compound, space group, method, formation energy from the elements [eV per atom]
Sr5V3O12F (SVAP), P63/m, ML-DFT-r2SCAN, -3.23
Sr4Pr3In5Ag2Au6, R-3m, ML-DFT-r2SCAN, -0.67
RbAg2TaTe4, P-1, ML-r2SCAN+rVV10, -0.47
Fe3NiB3, Pnma, ML-DFT-r2SCAN, -0.27